## AsS<sub>3</sub>Y [Pnma]
ML-r2SCAN+D4 results
K<sub>0</sub>: 38.0 GPa

## BRbSe<sub>3</sub> [P2<sub>1</sub>/c], I<sub>Se</sub>, at the defect's most favorable μ limit
ML-r2SCAN+rVV10 with HSE06 band edges results
remark: further charges may be stable
defect formation energy at mid-gap: 1.83 eV

## La<sub>2</sub>MgNi<sub>4</sub>Si<sub>3</sub> [P-4m2], neutral v<sub>Si</sub>, Si-rich
ML-DFT-PBEsol results
formation energy E<sub>f</sub>: 2.65 eV

## yttrium tantalate [Pbca]
ML-DFT-r2SCAN results
conduction-band effective mass: 1.77 m₀

## silver [P6<sub>3</sub>/mmc], Al as a dilute alloying solute
ML-DFT-r2SCAN results
E<sub>sol</sub> relative to the pure solute element: -0.16 eV

## Au<sub>3</sub>Sb<sub>4</sub> [R-3m]
ML-r2SCAN+rVV10 results
shear modulus: 21.9 GPa

## AlF<sub>6</sub>In [C2/m], (001) face
ML-r2SCAN+rVV10 results
surface energy σ: 0.83 J m-2

## melt-quenched amorphous Ga–Ge–N–S (6 at.% Ga, 72 at.% Ge, 9 at.% N and 13 at.% S)
ML-r2SCAN with HSE06's shift results
remark: a learned potential made the glass; this method failed a lab check
estimated optical band gap (Tauc): 0.60 eV

## Ca5Pt3F [I4/mcm], (101) surface
ML-DFT-r2SCAN results
surface energy σ: 0.78 J m-2

## Zr5Si3 on 3C-SiC(001)
ML-DFT-r2SCAN results
interfacial energy γ: 1.99 J m-2

## amorphous Fe45Co31Y17B7
ML-DFT-r2SCAN results
remark: a learned potential made the glass
density ρ: 6.87 g/cm3

## I41/a CaWO4(001) on Fm-3m SrF2(111), fit 2
ML-r2SCAN+rVV10 with HSE06 band edges results
barrier height for holes going from CaWO<sub>4</sub> to SrF<sub>2</sub>: 1.58 eV